crystal  symmetry  system  theory  remark  valence band maximum below the vacuum level [eV]
monoclinic Ni4 O12 Sb2 Zn3  C2/c  (100) facet, from the bulk band edges  ML-DFT-HSE06  -  6.49
rhombohedral Cl6 In1 Rb1 Tl2  R-3  (10-14) facet, from the bulk band edges  ML-DFT-HSE06  -  7.40
monoclinic Hf2 La5 O16 Sn1  P2_1/c  (100) facet, from the bulk band edges  ML-DFT-r2SCAN  -  5.44
tetragonal Ag1 Ge1 In1 Se4  I-4  (101) facet, from the bulk band edges  ML-r2SCAN+rVV10  -  5.93
monoclinic Ag1 Gd2 O6 Sb1  P2_1/c  (010) facet, from the bulk band edges  ML-DFT-HSE06  -  6.27
orthorhombic Cd3 Mg1 Te4  Amm2  (110) facet, from the bulk band edges  ML-DFT-HSE06  -  5.90
tetragonal Mg3 O5 Si1  P4/ncc  (001) facet, from the bulk band edges  ML-DFT-HSE06  -  6.64
cubic Cd1 O4 Zn3  P-43m  (100) facet, from the bulk band edges  ML-DFT-HSE06  -  6.22
monoclinic B2 H1 Mg2 N7 Sr5  Cm  (010) facet, from the bulk band edges  ML-DFT-r2SCAN  -  2.76
BaMgF6  R-3m  (01-12) surface, from the bulk band edges  ML-DFT-HSE06  -  9.95
monoclinic F2 Li1 Rb1  C2/c  (001) facet, from the bulk band edges  ML-DFT-r2SCAN  -  7.16
orthorhombic Ga4 In2 S9  Cmc2_1  (100) facet, from the bulk band edges  ML-DFT-r2SCAN  -  6.63
AgCd2AlSe2S2  Cm  (111) surface, from the bulk band edges  ML-DFT-HSE06  -  5.96
PbCo(SeO3)2  Pna21  (100) surface, from the bulk band edges  ML-r2SCAN+U  -  6.59
orthorhombic Ba2 Ca1 Mg1 Si2  Pmc2_1  (011) facet, from the bulk band edges  ML-DFT-r2SCAN  -  2.25
monoclinic Co1 K1 Na1 S1 Te1  Cm  (001) facet, from the bulk band edges  ML-DFT-HSE06  -  3.50
monoclinic Fe1 Na3 O4  P2/c  (010) facet, from the bulk band edges  ML-r2SCAN+U  -  4.26
orthorhombic Co1 Cu2 O3  Pmmn  (001) facet, from the bulk band edges  ML-DFT-r2SCAN  -  4.16
AgRuO(PO4)  C2/c  (11-2) surface, from the bulk band edges  ML-r2SCAN+rVV10  -  6.03
CuBiO(PO4)  Pnma  (001) surface, from the bulk band edges  ML-r2SCAN+U  -  6.01
KNaEuNbO5  P4/nmm  (100) surface, from the bulk band edges  ML-DFT-r2SCAN  -  3.65
orthorhombic Ca4 Hg1 O13 Ti4  Cmcm  (100) facet, from the bulk band edges  ML-DFT-HSE06  -  6.42
Bi2Si2O7  P21  (102) surface, from the bulk band edges  ML-DFT-r2SCAN  -  6.73
rhombohedral Ba1 Gd2 K2 O5  R3m  (01-18) facet, from the bulk band edges  ML-DFT-HSE06  -  4.13
triclinic Ni8 O23 Sr16  P-1  (1-10) facet, from the bulk band edges  ML-DFT-r2SCAN  -  3.06
C16H10Cl4O6Zn  P-1  (010) surface, from the bulk band edges  ML-DFT-HSE06  -  6.54
orthorhombic Ac2 Bi1 Cu1 Te5  Pnma  (201) facet, from the bulk band edges  ML-DFT-r2SCAN  -  4.79
orthorhombic Br6 Ra1 Zr1  Cmme  (111) facet, from the bulk band edges  ML-DFT-r2SCAN  -  6.98
monoclinic Ac1 O4 Ta1  P2/c  (11-1) facet, from the bulk band edges  ML-DFT-HSE06  -  7.56
rhombohedral B3 Ba3 La1 O9  R-3  (01-1-1) facet, from the bulk band edges  ML-DFT-r2SCAN  -  5.34
BaDy2MnS5  I4/mcm  (102) surface, from the bulk band edges  ML-DFT-HSE06  4f levels left out  5.49
tetragonal Cu1 Li2 Ta1 Te4  P-42m  (201) facet, from the bulk band edges  ML-DFT-HSE06  -  5.22